Surrogate-model predictions for real and hypothetical materials:

We ran ML-r2SCAN meta-GGA on RuAs2 (Pnnm) (at 300 K) and found that its median group velocity vg of the heat carriers is 3.02 km s⁻¹.